Approximate values from a learned model (not first-principles results).

[ML-r2SCAN+rVV10] Al1 Ge2 Ru3 Sc3 (P6̄2m), (303̄1) surface plane: surface energy γ = 2.20 J m⁻²
[ML-r²SCAN] Ga1 La1 Zn1 (P6₃/mmc), (101̄0) surface plane: surface energy γ = 1.33 J m⁻²
[ML-r2SCAN with HSE06 band edges] GdSi₂ contact on diamond(110) (remark: this method failed a lab check; 4f levels left out): electron injection barrier = 4.24 eV
[ML-r²SCAN] B2 Mg1 O4 (Fd3̄m), temperature: 300: average lattice thermal conductivity κ_L at room temperature without isotope scattering (Boltzmann transport equation, r2SCAN) = 30.0 W m⁻¹ K⁻¹
[ML-HSE06+SOC] AlSb–In₀.₉₃₇₅Ga₀.₀₆₂₅As₀.₈₁₂₅Sb₀.₁₈₇₅ heterointerface, (001) orientation, at the in-plane lattice constant of GaAs (remark: this method failed a lab check): valence-band offset (first layer minus the second layer) = 0.11 eV
[ML-r2SCAN+rVV10] ML α-In₂Se₃ (tetrahedral In down)/Ag(100): ideal work of separation (unrelaxed) = 0.56 J m⁻²
[ML-r2SCAN+rVV10] Ca3 In6 S16 Se3 Te1 (Cm): shear modulus = 16.6 GPa
[ML-r²SCAN] B2 In1 Nb4 S1 (P6̄m2): Drude plasma frequency = 3.49 eV
[ML-DD-RSH-CAM with spin-orbit coupling] Ag6 Cs1 Rb1 S2 Se2 (P3̄m1): predicted energy gap = 2.52 eV
[ML-r²SCAN] Ca1 Ga1 Pt2 (Fm3̄m): room-temperature resistivity = 26.7 micro-ohm cm
[ML-r2SCAN+U] AlRhF6 (R-3): shear modulus = 53 GPa
[ML-r²SCAN] Ge5 Mo1 Rh4 (P4/mmm): B_0 = 191 GPa
[ML-r2SCAN+rVV10] amorphous yttrium tantalum oxynitride (Y₀.₉₇Ta₀.₀₃O₀.₆₄₂N₀.₅₉₂) (remark: a learned potential made the glass): per-atom formation energy = -2.67 eV/atom
[ML-r2SCAN with HSE06 band edges] K contact on c-BN(110) (remark: this method failed a lab check): electron injection barrier = 1.21 eV
[ML-HSEsol] BaLaAlS4 (P21/m): high-frequency dielectric constant = 4.99
[ML-HSE06] B2 O3 (Pc): predicted energy gap = 8.78 eV
[ML-r²SCAN] Al5 Hf2 Zn1 (Pbam): shear modulus = 78 GPa
[ML-r²SCAN] WRu on amorphous SiO2 (remark: a learned potential made the glass): work of separation W_sep without relaxation = 1.18 J m⁻²
[ML-r2SCAN+rVV10] a-NbSiLaOx (Nb:Si:La = 90:7:3) (remark: a learned potential made the glass): Young modulus = 64 GPa
[ML-r²SCAN] Pd6AuBi2 (C2/m), Bi and Au on each other's sites, charge: 0: energy cost of swapping two nearby atoms = 0.44 eV
[ML-r2SCAN+rVV10] Ir1 K1 S1 Se1 (Cmcm): mean linear CTE at room temperature = 13.4 ×10⁻⁶ K⁻¹
[ML-r2SCAN+rVV10 with HSE06 band edges] MoSeS (P-3m1), Tc on Mo's site (remark: further charges may be stable): charge-state transition level (1+/0) referenced to the VBM = 0.84 eV
[ML-r2SCAN+rVV10] a-Ge–Te–S (27 at.% Ge, 49 at.% Te and 24 at.% S) (remark: a learned potential made the glass): density = 4.63 g cm⁻³
[ML-r²SCAN] Al3 Zr2 (Fdd2), (010) surface plane: WF = 3.79 eV